# Values estimated by a neural network for possibly hypothetical materials (not first-principles results)

Crystal, Space group, Functional, Shear modulus [GPa]
orthorhombic RhHfSi, "Pnma, No. 62", ML-r²SCAN, 105